# Neural-network predictions (not simulated directly)

Calculations on H8LiNO4Se5 (No. 1) with ML-r2SCAN and r2SCAN+rVV10 yield a reflectance in the transparent region below the gap of 0.102.

Calculations on PdAg2Al6 (Immm) with ML-r2SCAN yield a shear-wave speed c_s of 2.71 km s⁻¹.

With ML-r2SCAN, we obtain for Ga4NbPd10PtSr2 (No. 65) a ρλ along the worst axis of 33.3 ×10⁻¹⁶ Ω m².

Calculations on Mn_i in Sc4Hf3O12 (scandium hafnium oxide) (No. 146) with ML-r2SCAN, against HSE06's band edges yield an energy separation between the deepest defect level and the nearest band edge of 3.00 eV.

With ML-r2SCAN+rVV10, we obtain for Ba2N3 (barium nitride) (No. 52) a L* value of 61.1.

Calculations on Na2TcH9 (P-62m) (at 300 K) with ML-r2SCAN yield a wavenumber below which vibrational modes carry 90% of the heat current of 115 1/cm.

Calculations on Cu2NiO4 (copper nickel oxide) (No. 15) with ML-r2SCAN+U and HSE06 yield a lattice contribution to the permittivity ε_latt of 4.23.

Calculations on the Gd-Ti-Ga-Sn compound Gd5Ti10Ga3Sn6 (No. 225) with ML-r2SCAN (remark: probably metallic, and in good metals electrons carry most of the heat) yield a lower limit of lattice thermal conductivity of 0.727 W/mK.

With ML-r2SCAN+U and HSE06, we obtain for AsO15Rh3Sb2Sr3 (No. 158) an optical birefringence of 0.404.

With ML-r2SCAN, we obtain for KLiLuS4Y (No. 166) a mean atomic volume of 23.1 Å³/atom.

Calculations on AgMo2AsS8 (P63) with ML-r2SCAN+rVV10 yield a net magnetic moment μ of 0.000 μB per atom.

With ML-r2SCAN, we obtain for Sr2Au3AlSi4 (strontium gold aluminum silicide) (No. 115) an imaginary part of the interband dielectric function at 1.25 eV of 14.7.

Calculations on amorphous Ge28As9Sb8Se55 with ML-r2SCAN+rVV10 (remark: a learned potential made the glass) yield a bond length (mean) of 2.458 angstrom.

Calculations on the Ba-Sr-Au compound BaSr5Au6 (No. 65) with ML-r2SCAN yield a lowest plasma frequency ω_p of 4.88 eV.

Calculations on CuSe2(001)/TbHg(100) with ML-r2SCAN+rVV10 yield a minimum interfacial distance of 2.69 angstrom.

With ML-r2SCAN, we obtain for the Ti-Co-Pd-Ga compound TiCoPdGa (No. 119) a DFT+SOC formation energy of -0.53 eV atom⁻¹.